Machine-learning estimates, not calculations

Pm-3m LaMg(100) on Fm-3m Ca(111); estimated r2SCAN+rVV10; ideal work of separation (W_sep): 1.13 J/m²
R-3m Y2C(10-14) on Pm-3m Ti3AlC(100); estimated r2SCAN+rVV10; ideal work of separation (W_sep): 2.24 J/m²
cubic scandium arsenide (100) on bcc molybdenum(111); estimated r2SCAN+rVV10; ideal work of separation (W_sep): 2.5 J/m²
film of Pt₃Sn(111) on potassium bromide (110) (rock salt structure); estimated r2SCAN+rVV10 (remark: this method failed a lab check: a work of adhesion's change between two substrates); separation work: 0.55 J/m²
orthorhombic Ti₉Se₂(100) on cubic FeNi₃(110); estimated r2SCAN+rVV10; ideal work of separation (W_sep): 4.99 J/m²
hexagonal Zr₅Al₃C(101̄1) on tetragonal yttrium disilicide (103); estimated r2SCAN+rVV10; ideal work of separation (W_sep): 2.81 J/m²
C15 ZrW₂(110) on CsCl-type YbIn(110); estimated r2SCAN+rVV10; ideal work of separation (W_sep): 3.26 J/m²
hcp erbium(101̄0) on cubic V₃Sn(100); estimated r2SCAN+rVV10; ideal work of separation (W_sep): 3.02 J/m²
hexagonal cobalt(101̄1) on cubic holmium monotelluride (100); estimated r2SCAN+rVV10; ideal work of separation (W_sep): 2.13 J/m²
tetragonal titanium trialuminide (001) on cubic K₂Pt(111); estimated r2SCAN+rVV10 (remark: this method failed a lab check: work of separation); ideal work of separation (W_sep): 0.59 J/m²
hexagonal InGaO₃(101̄2) on tetragonal nickel fluoride (100); estimated r2SCAN+rVV10; ideal work of separation (W_sep): 0.83 J/m²
hexagonal ruthenium(101̄1) on orthorhombic magnesium silicon nitride (100); estimated r2SCAN+rVV10 (remark: this method failed a lab check: work of separation); ideal work of separation (W_sep): 2.84 J/m²
C15 LuIr₂(110) on fcc copper(111); estimated r2SCAN+rVV10; ideal work of separation (W_sep): 3.62 J/m²
tetragonal CuAu(001) on monoclinic ditellurium pentoxide (001); estimated r2SCAN+rVV10 (remark: this method failed a lab check: work of separation); ideal work of separation (W_sep): 1.33 J/m²
tetragonal Y₂BiO₂(103) on tetragonal CuAu(101); estimated r2SCAN+rVV10; ideal work of separation (W_sep): 1.52 J/m²
I4/mcm Hf2Si(211) on F-43m AgI(110); estimated r2SCAN+rVV10 (remark: this method failed a lab check: work of separation); ideal work of separation (W_sep): 1.43 J/m²
B2 TiRe(110) on rhombohedral bismuth(011̄5); estimated r2SCAN+rVV10; ideal work of separation (W_sep): 2.61 J/m²
tetragonal Pt₃Ge(101) on cubic LaPb₃(110); estimated r2SCAN+rVV10; ideal work of separation (W_sep): 2.31 J/m²
orthorhombic cesium lead bromide (010) on cubic aluminum arsenide (110); estimated r2SCAN+rVV10; ideal work of separation (W_sep): 0.55 J/m²
film of beryllium(0001) on dititanium nitride (110) (anti-rutile structure); estimated r2SCAN+rVV10 (remark: this method has passed no lab check, and failed one on pairs that react); separation work: 3.06 J/m²
film of sodium(110) on tin dioxide (100) (rutile structure); estimated r2SCAN+rVV10 (remark: this method failed a lab check: a work of adhesion's change between two substrates); separation work: 1.56 J/m²
I-43m Pd16S7(110) on F-43m ZnTe(110); estimated r2SCAN+rVV10 (remark: this method failed a lab check: work of separation); ideal work of separation (W_sep): 1.28 J/m²
hexagonal titanium(101̄1) on cubic Cu₃Au(100); estimated r2SCAN+rVV10; ideal work of separation (W_sep): 4.17 J/m²
rhombohedral Pt₂Te₃(0001) on bcc tungsten(111); estimated r2SCAN+rVV10; ideal work of separation (W_sep): 2.05 J/m²